Output of a DFT surrogate for known or invented materials (not simulated directly)

We ran ML-DFT (r2SCAN) on Sc18C9Se2S4O3 in P2/c (remark: probably metallic, and in good metals electrons carry most of the heat) and found that its minimum lattice thermal conductivity is 1.69 W/(m K). When Zr6In4C3H2 in P3m1 is calculated with ML-DFT (r2SCAN), the resistivity times mean free path is 23.1 ×10⁻¹⁶ Ω m². We ran ML-r2SCAN shifted to the HSE06 gap on BiPO4 in P213 and found that its refractive index at 589 nm is 1.94. We ran ML-DFT (r2SCAN) on intermetallic Pd4PtGa5 in P4/mmm and found that its mean interband ε2 from 800 to 2500 nm is 12.2.